These calculated values have been blurred a little, so none is exact

compound, space group, case, functional, association energy for Ca_La(-1) + v_O(+2) → Ca_La–v_O(+1) [eV]
rhombohedral LaAlO3, R-3c, complex of substitutional Ca on the La sublattice and a vacancy on the O site, approximate HSE06, 0.39